Values estimated by a neural network for real and hypothetical materials (not simulated directly).

According to ML-r²SCAN+rVV10, the (0001) facet of ordered Hg$_{0.8}$Cd$_{0.2}$Se [P3m1] has an E$_{vac}$ − E$_F$ of 5.4 eV.
According to ML-r²SCAN, Sc2Zn16Ge [R3m] has a plasma frequency of 4.0 eV.
At the ML-r²SCAN+rVV10 level, KSbTe2 [C2/c] shows a bulk modulus K of 16 GPa.
According to ML-r²SCAN+U and HSE06, LiCrGe$_2$O$_6$ [C2/c] has an optical dielectric constant of 3.5.
According to ML-PBEsol+U, LaCo$_2$F$_7$ [P$\bar{1}$] has a static dielectric constant of 9.
According to ML-r²SCAN+rVV10 with HSE06 band edges, R-3m Sb2Te2Se(0001) on C2/c LaNbO4(22-1), fit 2 has a valence band offset ΔE$_v$ (positive if lower in the substrate) of 3.0 eV.
At the ML-r²SCAN level, the (20$\bar{2}$1) facet of Rh$_2$CaPt$_3$ [P6/mmm] shows an E$_{vac}$ − E$_F$ of 4.4 eV.
According to ML-r²SCAN+rVV10 with HSE06 band edges, the S vacancy ($\mathrm{V_{S}}$) in CsKS [Pnma] (remark: further charges may be stable) has a (1+/0) defect level above the top of the valence band of 2.6 eV.
According to ML-r²SCAN, Ta4Mg3As4C2 [R3m] has an estimated energy band gap of 0.0 eV.
According to ML-r²SCAN, amorphous Si$_{0.53}$Al$_{0.29}$Y$_{0.18}$O$_{1.2}$N$_{0.38}$ (remark: a learned potential made the glass) has an estimated E$_{gap}$ (incl. tail states) of 3.7 eV.
According to ML-r²SCAN, Sc4Ag3Zn [P4/mmm] has a shear modulus of 38 GPa.
At the ML-r²SCAN level, Ag12MgTb3S15Cl [R3m] shows an E$_f$ of -0.7 eV/atom.
At the ML-r²SCAN+rVV10 level, amorphous ZnO-SiO$_2$ (34 mol% SiO$_2$, balance ZnO) (remark: a learned potential made the glass) shows a ρ of 4.2 g/cc.
At the ML-r²SCAN level, ZrCoP [P2$_1$/m] shows a plasma frequency of 1.6 eV.
At the ML-r²SCAN+rVV10 level, amorphous TeO$_2$-SiO$_2$-HfO$_2$ (36 mol% SiO$_2$ and 3 mol% HfO$_2$, balance TeO$_2$) (remark: a learned potential made the glass) shows a ρ of 4.6 g/cc.
According to ML-r²SCAN, amorphous Zr$_{57}$Ta$_{19}$N$_{18}$Hf$_6$ (remark: a learned potential made the glass) has an energy of formation ΔE$_f$ of -0.5 eV/atom.
At the ML-r²SCAN+rVV10 level, amorphous Na$_2$O-BaO (37.4 mol% BaO, balance Na$_2$O) (remark: a learned potential made the glass) shows a ρ of 3.9 g/cc.
According to ML-r²SCAN+rVV10, amorphous Te$_{65}$In$_{26}$S$_9$ (remark: a learned potential made the glass) has an E-modulus of 24 GPa.
According to ML-r²SCAN+rVV10, LiZr$_2$Rh$_2$AgPbSn [R3m] (temperature: 300) has a r2SCAN-BTE orientationally averaged lattice thermal conductivity at 300 K in the isotopically pure limit of 1.6 W/(m K).
According to an ML model of a dielectric-dependent hybrid+SOC, the β-AlGaO$_3$/β-Ga$_{0.5}$Al$_{1.5}$O$_3$ heterojunction on β-In$_{0.25}$Ga$_{1.75}$O$_3$(010) (remark: this method failed a lab check) has a valence band offset ΔE$_v$ (positive if lower in the second layer) of 0.1 eV.
According to ML-r²SCAN+rVV10 with HSE06 band edges, the wurtz-stannite Cu$_2$HgSiS$_4$ (010)/trigonal CaMg$_2$As$_2$ (0001) interface has a valence band offset ΔE$_v$ (positive if lower in the substrate) of -1.1 eV.
At the ML-HSE06+SOC level, the CdTe/MgTe$_{0.75}$Se$_{0.25}$ heterojunction on InSb(110) (remark: this method failed a lab check) shows a conduction band offset ΔE$_c$ (positive if lower in the first layer) of 0.6 eV.
At the ML-r²SCAN+rVV10 level, an Al (111) contact to single-layer GeS shows an unrelaxed work of separation W$_{sep}$ of 0.6 J m⁻².
At the ML-r²SCAN+rVV10 level, Ge$_3$S$_5$ [P$\bar{4}$b2] shows a conduction-band effective mass of 0.6 m_e.
At the ML-r²SCAN+rVV10 with HSE06 band edges level, a cubic YMg (110) contact to cubic MnS (100) (remark: this method failed a lab check) shows an electron Schottky barrier of 0.9 eV.
According to ML-r²SCAN with HSE06 band edges, Hf5Ga3 on diamond(001) (remark: this method failed a lab check) has an electron Schottky barrier of 4.0 eV.
According to ML-r²SCAN, Na$_3$In$_{18}$Si$_2$Pt$_6$ [C2/c] has an E$_f$ of -0.4 eV/atom.
At the ML-r²SCAN+rVV10 with HSE06 band edges level, a hexagonal Cd (10$\bar{1}$1) contact to orthorhombic RuSb$_2$ (101) (remark: this method failed a lab check) shows an electron Schottky barrier of 0.3 eV.
At the ML-r²SCAN+rVV10 with HSE06 band edges level, an orthorhombic NiGe (001) contact to rhombohedral RbTmO$_2$ (0001) (remark: this method failed a lab check; 4f levels left out) shows an electron Schottky barrier of 4.4 eV.
According to ML-r²SCAN, the (110) facet of MgBr$_2$ [P4$_2$/mnm] has an ionization potential of 7.5 eV.
According to ML-r²SCAN, Ba$_6$Sr$_8$Ir [R$\bar{3}$] has a bulk modulus K of 10 GPa.
According to ML-r²SCAN, KAuO [I4/mmm] has an optical dielectric constant of 3.8.